Properties predicted by machine learning for possibly hypothetical materials.

crystal  space group  functional  shear modulus [GPa]
Mg7Ge2Sb2  Cmm2  ML-DFT-r2SCAN  30.8
tetragonal CaRuSbO₆  No. 102  ML-DFT-r2SCAN  77
KNa2AsO4  I-42m  ML-DFT-r2SCAN  23.1
In4Sn8Se3S9  Immm  ML-r2SCAN+D4  22.9
orthorhombic RuPO₄  No. 65  ML-r2SCAN+U  136
orthorhombic Y₃SbTe₂  No. 71  ML-r2SCAN+rVV10  34.8
tetragonal CuMg₆CoO₈  No. 123  ML-r2SCAN+U  112
hexagonal CaCu₄Al₆  No. 187  ML-DFT-r2SCAN  55
orthorhombic Zn₆NiGeRh₈  No. 42  ML-DFT-r2SCAN  81
Nb6Br13F  Aea2  ML-r2SCAN+rVV10  12.4
tetragonal K₂HfZrSc₆N₁₀  No. 111  ML-DFT-r2SCAN  73
monoclinic Y₂Ni₂Ir  No. 15  ML-DFT-PBEsol  38.7